{"compound": "rubidium fluoride", "space_group": "Fm3̄m", "method": "ML-r²SCAN", "electronic permittivity": 2.0}
{"compound": "K₄CdAs₂", "space_group": "R3̄m", "method": "ML-HSE", "electronic permittivity": 4.6}
{"compound": "cadmium metavanadate", "space_group": "P1̄", "method": "ML-HSE", "electronic permittivity": 4.7}
{"compound": "SrAlSi₅O₂N₇", "space_group": "P1", "method": "ML-HSE", "electronic permittivity": 3.5}
{"compound": "Fe₃ReOF₉", "space_group": "P1", "method": "ML-r2SCAN+U and HSE06", "electronic permittivity": 2.7}
{"compound": "Al₃Ga₂P₅S₁₆O₄", "space_group": "C2", "method": "ML-r²SCAN", "electronic permittivity by r2SCAN": 4.0}
{"compound": "cesium lithium chromate", "space_group": "P31c", "method": "ML-HSE", "electronic permittivity": 2.7}
{"compound": "K₂RbO₉", "space_group": "P1̄", "method": "ML-HSE", "electronic permittivity": 2.7}